Mn6IrPt5 (I4/m) | ML-rev-vdW-DF2 | predicted band-gap energy: 0.0 eV
amorphous Sb78Sc22 oxide | ML-r²SCAN (remark: a learned potential made the glass) | formation energy per atom (ΔE_f): -2.1 eV atom⁻¹
CaEr2O4 (Pnma), (100) surface plane, from the bulk band edges | ML-HSE (remark: 4f levels left out) | ionisation energy: 5.2 eV
C12H24N2O2 (P21/c) | ML-r2SCAN+rVV10 | CBM effective mass: 4 mₑ
amorphous Ge43Ga38In19 oxide | ML-r2SCAN+rVV10 (remark: a learned potential made the glass) | dens.: 5.1 g/cm^3
Ba2BiFeS5 (Pnma), Ba and Bi on each other's sites, charge: 0 | ML-r2SCAN+rVV10 | site-exchange energy for two neighboring atoms: 1.4 eV
BaTb2O4 (Cmcm) | ML-HSE | ΔE_f: -3.4 eV atom⁻¹
Pm-3m NiAl(110) on Pnma GeSe(100) | ML-r2SCAN+rVV10 (remark: this method failed a lab check) | work per unit area to separate the interface into two free surfaces: 1.0 J m-2
Ti16Fe3Co21Cu8Sb24 (R-3m) | ML-r²SCAN | bulk modulus: 133 GPa
W3Mo2O15 (Cc), (110) surface plane, from the bulk band edges | ML-HSE | ionisation energy: 9.5 eV
AgU2Se3 (P-3m1) | ML-r²SCAN (remark: without LO-TO splitting) | highest Γ-point phonon frequency: 175 1/cm
Y3ScO6 (Cmc2_1), V_O center | ML-HSE (remark: further charges may be stable) | (0/-) acceptor level above the valence band: 5.0 eV
Ba25Cd6Ge4As25Cl5 (I-4m2) | ML-r2SCAN+rVV10 | ΔE_f: -1.4 eV atom⁻¹
NaLiB2C2 (Pbam) | ML-r²SCAN | modulus of rigidity: 118 GPa
tungsten(100)–molybdenum diselenide monolayer interface | ML-r2SCAN+rVV10 | unrelaxed work of separation W_sep: 2.1 J m-2
Cs2Rb2P2O7 (C2/m), (80-1) surface plane, from the bulk band edges | ML-HSE | ionisation energy: 5.7 eV
Na4IrH5 (I4) | ML-r²SCAN | predicted band-gap energy: 1.0 eV
PdSrO4 (P2_1/c) | ML-r²SCAN | ΔE_f: -1.2 eV atom⁻¹
CsKGeS3 (Imm2) | ML-r2SCAN+rVV10, without spin-orbit coupling, over all directions | CBM effective mass: 1.0 mₑ
β-Al1.5Ga0.5O3/β-Ga2O3 interface (substrate: β-Ga2O3(−201)) | an ML model of a dielectric-dependent hybrid with spin–orbit coupling (remark: this method failed a lab check) | conduction band offset ΔE_c (positive if lower in β-Al1.5Ga0.5O3): -1.2 eV
Mg3F4 (Fdd2), S on F's site | ML-DD-RSH-CAM (remark: further charges may be stable) | (+/0) donor level above the valence band: 1.6 eV
ZnNiSb2O5 (P1), for T = 300 K | ML-r2SCAN+U | lattice thermal conductivity κ_pure of isotopically pure material: 2.0 W/mK
VCu3 (Pmmn) | ML-r²SCAN | modulus of rigidity: 65 GPa
Ba in Al at 550 K | ML-r²SCAN | GB segregation free energy: -2.2 eV